## KMgBr3 [Pnma], (100) surface, from the bulk band edges
ML-r2SCAN+rVV10 results
IP: 7.4 eV